Estimated by a model fitted to DFT

crystal; space group; system; method; remark; result
diamond cubic elemental silicon; Fd-3m; chromium interstitial defect paired with a vanadium interstitial defect; ML-predicted HSE; -; pair binding energy for E_F at the VBM (> 0 is attractive) -0.1 eV
zircon-type hafnium orthosilicate; -; nearest-neighbor Sn_{Hf}–Na_{i} pair; ML-HSE; -; pair binding energy for E_F at the CBM (> 0 is attractive) -0.5 eV
baddeleyite-type hafnium dioxide; -; nearest-neighbor B_{Hf}–Ca_{Hf} pair; estimated HSE; shallow levels aren't counted; trap level E_t − E_v (−3/−1) 1.92 eV
bixbyite yttrium(III) oxide; -; nearest-neighbor K_{Y}–Lu_{Y} pair; surrogate HSE; -; pair binding energy for K_{Y}⁻¹ + Lu_{Y}⁰ ⇌ (K_{Y}-Lu_{Y})⁻¹ (> 0 is attractive) 0.23 eV
4H-SiC; P63mc; vacancy of C next to interstitial Na; estimated HSE; shallow levels aren't counted; trap level E_t − E_v (+1/+2) 1.15 eV
SnO2; P42/mnm; In migration by the interstitial mechanism, rutile, charge +1; estimated HSE; -; migration barrier 0.59 eV
zinc-blende indium(III) phosphide; -; interstitial titanium diffusion, +1 charge state; ML-estimated r²SCAN; -; migration barrier 1.27 eV
monoclinic zirconium oxide; P2_1/c; nearest-neighbor Cl_{O}–Nb_{Zr} pair; surrogate HSE; -; pair binding energy for Cl_{O}⁺³ + Nb_{Zr}⁺¹ ⇌ (Cl_{O}-Nb_{Zr})⁺⁴ (> 0 is attractive) -0.42 eV